Surrogate-model predictions

formula	system	method	result
SiC	diffusing P interstitials [0], 3C	estimated r2SCAN	energy barrier for diffusion (excluding formation) 1.53 eV
polar orthorhombic HfO2	nearest-neighbour pair of a single C atom replacing O and W on the Hf sublattice	surrogate HSE06	binding energy for E_F pinned at mid-gap 2.72 eV